ML-DFT-r2SCAN predicts that a-Al2O3 with a crystalline Ta3NbN4 metal gate (remark: a learned potential made the glass; this method failed a lab check) has an effective workfunction Φ_eff of 4.99 eV.

ML-HSE06+SOC gives the SiGe (Ge content 75%)/Sn0.34375Pd0.65625 heterojunction on a (001) Si0.875Ge0.125 substrate (remark: this method failed a lab check) a conduction band lineup (Sn0.34375Pd0.65625 measured from Si0.25Ge0.75) of -0.21 eV.

ML-DFT-r2SCAN predicts that Na2ZnSi4 (Fddd) has a ΔHf of 0.01 eV per atom.

ML-DFT-HSE06 gives amorphous Ge15As20Te65 (remark: a learned potential made the glass) a predicted band gap excluding tail states of 1.32 eV.